Output of a DFT surrogate for materials that may not exist (not simulated directly).

Li2BeBr2Cl2 in P42/mnm | ML-r2SCAN | optical dielectric constant calculated with r2SCAN: 2.9
RaHfO3 (radium hafnium oxide) in No. 62, oxygen vacancy, under the most favorable growth conditions for the defect | ML-r²SCAN with HSE06 band edges (remark: further charges may be stable) | ΔHf (EF = E_VBM + Eg/2): -1.3 eV
Mg-Cu-Ga compound MgCu8Ga2 in No. 12 | ML-r2SCAN | K0: 130 GPa
InGaP (68.75% In)/GaAsP (18.75% P) heterojunction, (001) orientation, at the in-plane lattice constant of InP | ML-HSE06 with spin–orbit coupling (remark: this method failed a lab check) | Ec(GaAs0.8125P0.1875) - Ec(In0.6875Ga0.3125P): -0.1 eV